All values below are estimates from a machine-learned model of what the named method would give, not calculations or measurements. Some random noise has been added.

ML-predicted HSE06 puts the binding energy (cost of moving the two defects far apart, all species neutral) for an extra F atom between lattice sites immediately neighbouring Sb occupying one Si site in HfSiO4 (I41/amd) at 6.00 eV.
Checked the ML-predicted HSE06 binding energy for a single Na atom replacing Sr with Cu at a site normally held by Ti as its nearest neighbour in SrTiO3 (remark: all defects neutral) and got about 0.0 eV.
If you need the complex binding energy (sum of the two neutral formation energies minus that of the neutral pair) for C substituting for Si and interstitial Zn in adjacent positions in the SiGe lattice, ML-predicted HSE06 gives about 0.6 eV.
The ML-predicted HSE06 result for the neutral-pair binding energy of In2O3 with substitutional Co on the In site sitting right next to the Hf_In substitutional defect is 0.5 eV.
This section concerns InGaZnO4 with substitutional S on the O site sitting right next to a single Si atom replacing O, whose neutral binding energy (referenced to the two isolated neutral defects, positive if pairing is favoured) in ML-predicted HSE06 is 0.21 eV.
The table lists the ML-predicted HSE06 binding energy (drop in energy from two distant neutral defects to one neutral pair) for the defect formed when a vacancy left by a missing Al atom captures an extra Ag atom between lattice sites in α-Al2O3 as 11.3 eV.
For the 1NN complex of a vacancy left by a missing O atom with the Au-on-In substitution in bixbyite In2O3, the binding energy (drop in energy from two distant neutral defects to one neutral pair) expected from ML-predicted HSE06 is about 2.51 eV.
Estimated interstitial-to-cluster binding energy for the Ta_i defect trapped by a vacant site bordered by three Al in substitutional positions in Si (Fd-3m) (remark: all defects neutral) (ML-predicted HSE06): 2.2 eV.
At the ML-predicted HSE06 level, the neutral-state binding energy for the Ru interstitial immediately neighbouring one Co atom in place of a host Si atom in SiGe (F-43m) is 1.8 eV.
